According to ML-HSE, CuPdTaTe3 (P21/m) has an estimated bandgap energy of 0.00 eV.
At the ML-HSE level, HfNb₄Ni₄Te₂O₂₀ (P3̄) shows an estimated bandgap energy of 3.50 eV.
At the ML-HSE06+D3 level, ordered Si₃Sb₁.₅As₀.₅ (Pm) shows an estimated bandgap energy of 0.67 eV.
According to ML-HSE, CaPdIr4 (F-43m) has an estimated bandgap energy of 0.00 eV.
According to ML-HSE, Li₂MoBr₆ (R3̄) has an estimated bandgap energy of 0.93 eV.
At the ML-HSE level, H₂₈Se₁₅S₁₅N₈O₂ (P2₁) shows an estimated bandgap energy of 2.04 eV.
According to ML-HSE, Mg₃Mn(BF₄)₈ (P2/m) has an estimated bandgap energy of 7.30 eV.
At the ML-HSE level, Ba2Zn2SnC (P-6m2) shows an estimated bandgap energy of 0.00 eV.
According to ML-HSE, SrP2 (P21/c) has an estimated bandgap energy of 1.36 eV.
According to ML-DD-RSH-CAM, Sc₃BO₆ (Cmc2₁) has an estimated bandgap energy of 7.18 eV.
At the ML-DD-RSH-CAM with spin-orbit coupling level, MgAlSbTe (Pca2₁) shows an estimated bandgap energy of 2.50 eV.
At the ML-HSE level, AgAsSe3 (C2/m) shows an estimated bandgap energy of 0.34 eV.
According to ML-evGW0, ordered Ba₃.₅Sr₀.₅Na₂O₅ (P1) has an estimated bandgap energy of 4.65 eV.
According to ML-HSE, Ge₂NbMo₂Te₅ (I4̄2m) has an estimated bandgap energy of 0.84 eV.
According to ML-HSE, Ca(NH₃)₂CO₃ (P2₁/c) has an estimated bandgap energy of 6.39 eV.
At the ML-HSE level, C₁₆H₁₇Nb₃Sn₄ (P1̄) shows an estimated bandgap energy of 1.45 eV.
At the ML-HSE level, Ba₂HgAs₂ (Ibam) shows an estimated bandgap energy of 0.95 eV.
According to ML-HSE, K₃PtIn₃O₈ (R3̄m) has an estimated bandgap energy of 3.56 eV.
At the ML-HSE level, Cs5Pt4In (I-4) shows an estimated bandgap energy of 1.31 eV.
At the ML-DD-RSH-CAM with spin-orbit coupling level, YSc₄InAu₂O₈ (P2₁/c) shows an estimated bandgap energy of 2.51 eV.
According to ML-HSE, (NH₄)₂AgF₄·2H₂O (P4₂/mnm) has an estimated bandgap energy of 2.57 eV.
According to ML-HSE, PtMnSe (P3m1) has an estimated bandgap energy of 0.00 eV.
At the ML-HSE level, Mg₁₁Ni₂Sb₈ (P1̄) shows an estimated bandgap energy of 0.21 eV.
At the ML-HSE level, Rb4CdSeBr8 (I4/mmm) shows an estimated bandgap energy of 2.48 eV.
According to ML-HSE, Mg8In4Rh7Au21 (R-3m) has an estimated bandgap energy of 0.00 eV.
According to ML-HSE, SbAs (Pnma) has an estimated bandgap energy of 0.03 eV.
According to ML-HSE, Fe3Ni2Zr4 (C2/m) has an estimated bandgap energy of 0.00 eV.
According to ML-HSE, In₈Ag₄₈Sn₇Bi (P6̄m2) has an estimated bandgap energy of 0.00 eV.
According to ML-G0W0 with spin-orbit coupling, BeZn₂CdCu₂O₆ (P1) has an estimated bandgap energy of 2.07 eV.
At the ML-HSE level, Lu₂Ti₂O₇ (P2₁) shows an estimated bandgap energy of 4.69 eV.
At the ML-HSE level, Ba3ScAl13N16 (Ia-3) shows an estimated bandgap energy of 3.46 eV.
At the ML-HSE level, Zr2SN2 (R-3m) shows an estimated bandgap energy of 1.74 eV.